Estimated by a model fitted to DFT

Formula	Method	Remark	Work of separation [J/m²]
Bi(0001) deposited on WSi₂(110)	ML-r²SCAN+rVV10	this method has passed no lab check, and failed one on pairs that react	1.2
A15 W(110) on a rhombohedral BaSnF₆(01-12) substrate	ML-r²SCAN+rVV10	this method failed a lab check: work of separation	2.4
tetragonal CoPt(001) on a chalcopyrite AgAlTe₂(101) substrate	ML-r²SCAN+rVV10	this method failed a lab check: work of separation	2.4
trigonal SiTe₂(10-10) on an orthorhombic Ni₂Si(001) substrate	ML-r²SCAN+rVV10	-	1.9
cubic Ir(111) on a hexagonal LiPd(10-11) substrate	ML-r²SCAN+rVV10	-	3.6
I4/mmm ZrH2(101) on Pm-3m Ti3InN(100)	ML-r²SCAN+rVV10	-	2.8
face-centered cubic Rh(110) on a trigonal CaZn₂P₂(10-11) substrate	ML-r²SCAN+rVV10	this method failed a lab check: work of separation	2.8
cubic Laves phase LuIr₂(100) on a rhombohedral Y₂C(0001) substrate	ML-r²SCAN+rVV10	-	3.3
face-centered cubic Rh(110) on a hexagonal Nb₃S₄(10-10) substrate	ML-r²SCAN+rVV10	-	2.6
P63/mmc Tm(0001) on P63/mmc Ti(10-11)	ML-r²SCAN+rVV10	-	3.2
CsCl-type VTc(110) on a tetragonal Nb₅Te₄(100) substrate	ML-r²SCAN+rVV10	-	1.5
Pm-3m BaSnO3(110) on Pna21 BiInO3(010)	ML-r²SCAN+rVV10	-	2.6
P63/mmc Pm(0001) on P-3m1 Ta2C(0001)	ML-r²SCAN+rVV10	-	3.3
ζ-Fe2N-type W₂C(111) on a tetragonal YB₄(001) substrate	ML-r²SCAN+rVV10	-	4.7
orthorhombic CsS(011) on a hexagonal CaP(10-10) substrate	ML-r²SCAN+rVV10	-	0.5
orthorhombic Pd₃Te₂(021) on a rhombohedral InF₃(01-12) substrate	ML-r²SCAN+rVV10	this method failed a lab check: work of separation	0.7
Pm-3m Sr3BiN(110) on R-3c GaF3(01-12)	ML-r²SCAN+rVV10	-	1.1
tetragonal CuAl₂(101) on a 3C-Ag(111) substrate	ML-r²SCAN+rVV10	-	2.1
orthorhombic K₂PtS₂(001) on an InSe(0001) (P-6m2) substrate	ML-r²SCAN+rVV10	-	0.3
face-centered cubic Al(110) on a hexagonal ScB₂(0001) substrate	ML-r²SCAN+rVV10	-	3.7
full-Heusler Co₂FeAl(110) on a tetragonal PbTiO₃(210) substrate	ML-r²SCAN+rVV10	this method failed a lab check: work of separation	1.7
cubic ZrB₁₂(111) on a hexagonal ZrNi₃(0001) substrate	ML-r²SCAN+rVV10	-	5.5
L12 Ni₃Si(110) on a cubic YSe(100) substrate	ML-r²SCAN+rVV10	-	2.6
Fm-3m Ag(111) on I4/mmm Dy2O2Te(103)	ML-r²SCAN+rVV10	this method failed a lab check: work of separation	0.9
orthorhombic V₂B₃(010) on a tetragonal BaZrN₂(001) substrate	ML-r²SCAN+rVV10	this method failed a lab check: work of separation	1.9
cubic YB₁₂(111) on a cubic InSb(111)A substrate	ML-r²SCAN+rVV10	this method failed a lab check: work of separation	1.7
ζ-Fe2N-type V₂C(110) on a cubic Laves phase MgCu₂(100) substrate	ML-r²SCAN+rVV10	-	3.7
P6/mmm FeSn(10-10) on Fd-3m ZrMo2(110)	ML-r²SCAN+rVV10	-	3.4
hexagonal Nb₅N₆(10-12) on an orthorhombic Pd₇Se₄(010) substrate	ML-r²SCAN+rVV10	-	2.2
Pm-3m LiTl(110) on C2/m Nb6C5(11-1)	ML-r²SCAN+rVV10	-	2
Fm-3m Rh(100) on C2/c Y2GeO5(20-1)	ML-r²SCAN+rVV10	this method failed a lab check: work of separation	1.5
Fm-3m Au(110) on P4/mmm PdHg(101)	ML-r²SCAN+rVV10	-	2.1